Machine-learning estimates for known or invented materials.

1. MnCl2 (P4_2/mnm), at 300 K: ML-r2SCAN+U phonon thermal conductivity of the isotopically pure crystal 3.4 W/mK
2. ZnAlAsTe (R3m): ML-r2SCAN+rVV10 average LTC at room temperature excluding isotope scattering, from r2SCAN Boltzmann transport calculations 23.7 W/mK
3. CaGaSe2 (Cm), at 300 K: ML-r2SCAN+rVV10 phonon thermal conductivity of the isotopically pure crystal 2.25 W/mK
4. Tl2InTaS5 (I4/mmm): ML-r2SCAN+rVV10 average LTC at room temperature excluding isotope scattering, from r2SCAN Boltzmann transport calculations 0.80 W/mK
5. Bi2O2Se (P-3m1), temperature: 300: ML-r2SCAN+rVV10 average LTC at room temperature excluding isotope scattering, from r2SCAN Boltzmann transport calculations 2.29 W/mK
6. SrGaS3 (C2/c), at 300 K: ML-r2SCAN+rVV10 phonon thermal conductivity of the isotopically pure crystal 1.45 W/mK
7. ordered Zn0.5Cd0.5O (Pnma), at 300 K: ML-r2SCAN+rVV10 phonon thermal conductivity of the isotopically pure crystal 7.1 W/mK
8. SrSi6N8 (Imm2), at 300 K: ML-r²SCAN phonon thermal conductivity of the isotopically pure crystal 14.8 W/mK
9. Y3FeSbO7 (P6_3), at 300 K: ML-r²SCAN phonon thermal conductivity of the isotopically pure crystal 2.09 W/mK
10. Ba3UVS2O4 (R-3c), at 300 K: ML-r2SCAN+rVV10 phonon thermal conductivity of the isotopically pure crystal 4.0 W/mK
11. SrCaHg3F10 (Pnnm), at 300 K: ML-r²SCAN phonon thermal conductivity of the isotopically pure crystal 1.18 W/mK
12. Ca2SnO4 (Imma), at 300 K: ML-r²SCAN phonon thermal conductivity of the isotopically pure crystal 12.2 W/mK